Estimates for ideal, clean interfaces

hexagonal Re (0001)/chalcopyrite CaGeN2 (110) stack by ML-estimated r²SCAN+rVV10 (remark: this method failed a lab check: work of separation) → work of separation 2.43 J/m²
hexagonal TiB2 (10-11)/trigonal MgCl2 (0001) stack by ML-estimated r²SCAN+rVV10 (remark: this method failed a lab check: work of separation) → work of separation 0.36 J/m²
I4/mmm NbPd3(101) on Fm-3m Co(100) by ML-estimated r²SCAN+rVV10 → work of separation 4.65 J/m²
cubic LuPd (100)/cubic HfC (100) stack by ML-estimated r²SCAN+rVV10 → work of separation 3.15 J/m²
normal spinel MgIn2S4 (100)/cubic MnSe (100) stack by ML-estimated r²SCAN+rVV10 → work of separation 0.72 J/m²
Fm-3m DyH2(110) on Fm-3m Co(100) by ML-estimated r²SCAN+rVV10 → work of separation 2.32 J/m²
antifluorite Ir2P (111)/cubic SrTl (100) stack by ML-estimated r²SCAN+rVV10 → work of separation 2.52 J/m²
cubic HgF2 (111)/orthorhombic Ag2SO4 (001) stack by ML-estimated r²SCAN+rVV10 → work of separation 0.68 J/m²
monoclinic TiS3 (001)/cubic ZnSe (110) stack by ML-estimated r²SCAN+rVV10 → work of separation 0.23 J/m²
Fm-3m YSe(100) on Fm-3m SrF2(111) by ML-estimated r²SCAN+rVV10 (remark: this method failed a lab check: work of separation) → work of separation 0.62 J/m²
tetragonal Mo5Si3 (110)/cubic Li2AgSb (110) stack by ML-estimated r²SCAN+rVV10 (remark: this method failed a lab check: work of separation) → work of separation 1.94 J/m²
tetragonal MoSi2 (001)/hexagonal Ti2GaC (10-10) stack by ML-estimated r²SCAN+rVV10 → work of separation 2.7 J/m²
AlB2-type YbSi2 (11-21)/hexagonal Ru (10-10) stack by ML-estimated r²SCAN+rVV10 → work of separation 4.28 J/m²
tetragonal Ga2Te5 (101)/orthorhombic Sr2Sn (001) stack by ML-estimated r²SCAN+rVV10 → work of separation 1.22 J/m²
monoclinic Ni3Sn4 (100)/orthorhombic LaBO3 (101) stack by ML-estimated r²SCAN+rVV10 (remark: this method failed a lab check: work of separation) → work of separation 0.96 J/m²
tetragonal MoO2 (001)/cubic BeSe (100) stack by ML-estimated r²SCAN+rVV10 (remark: this method failed a lab check: work of separation) → work of separation 2.44 J/m²